Task: estimate the ML-r²SCAN with HSE06 band edges result for a substitutional P impurity at the O site (P_{O}) in rhombohedral ZnGeO₃ (space group R-3) (remark: further charges may be stable).
Answer: (0/-) defect level above the top of the valence band 3.15 eV

Task: estimate the ML-r²SCAN on a learned potential's paths result for Sr vacancy diffusion in monoclinic Al₂CaSr₂N₄ (space group C2/c) (ion charge: 2, path: the easiest).
Answer: migration energy 1.14 eV

Q: What does ML-DFT-PBEsol give for Y4B3Zn16 (space group P4/mmm)?
A: The B_0 is 98 GPa.

Q: What does ML-r²SCAN+U+rVV10 give for triclinic Mn₃Sr₃Ge₂Cl₁₆ (space group P-1)?
A: The electron effective mass m* is 3.0 mₑ.